Task: estimate the ML-r2SCAN result for SnTlAs<sub>2</sub> (space group R-3m, rhombohedral).
Answer: K<sub>0</sub> 62 GPa

Task: estimate the ML-r2SCAN+rVV10 result for C<sub>12</sub>H<sub>14</sub>N<sub>2</sub> (space group P2<sub>1</sub>, monoclinic).
Answer: K<sub>0</sub> 11.5 GPa

Q: What does ML-r2SCAN give for WZn<sub>2</sub>Fe<sub>6</sub> (space group P4/mmm, tetragonal)?
A: The K<sub>0</sub> is 159 GPa.

Q: What does ML-r2SCAN+rVV10 give for Ba2La2Se5 (space group P-3m1)?
A: The K<sub>0</sub> is 36.6 GPa.